Estimated by a model fitted to DFT

compound  symmetry  system  functional  remark  result
θ-Al₂O₃  C2/m  nearest-neighbor Mnᵢ–Na_Al pair  estimated HSE  shallow levels aren't counted  charge-state transition level (1−/2−) referenced to the VBM 5.55 eV
α-quartz SiO₂  P3₂21  nearest-neighbor Nb_Si–As_O pair  surrogate HSE  shallow levels aren't counted  charge-state transition level (1−/2−) referenced to the VBM 7.02 eV
2H-MoS2  P63/mmc  Ta on Mo's site next to Ti on Mo's site  surrogate HSE  shallow levels aren't counted  charge-state transition level (1−/2−) referenced to the VBM 0.61 eV
beta-Si₃N₄  P6₃/m  nearest-neighbor Mg_Si–Li_Si pair  surrogate HSE  shallow levels aren't counted  charge-state transition level (0/1−) referenced to the VBM 1.06 eV
cassiterite (SnO₂)  -  nearest-neighbor Sc_Sn–S_O pair  surrogate HSE  shallow levels aren't counted  charge-state transition level (5+/3+) referenced to the VBM 1.01 eV
α-quartz GeO2  P3121  P on Ge's site next to Ti on Ge's site  estimated HSE  shallow levels aren't counted  charge-state transition level (1+/1−) referenced to the VBM 5.07 eV
h-BN  P6₃/mmc  nearest-neighbor Y_B–Na_B pair  estimated HSE  shallow levels aren't counted  charge-state transition level (1−/2−) referenced to the VBM 3.22 eV
rhombohedral perovskite LaAlO₃  -  nearest-neighbor Zr_La–Ge_La pair  ML-HSE  shallow levels aren't counted  charge-state transition level (2+/0) referenced to the VBM 3.45 eV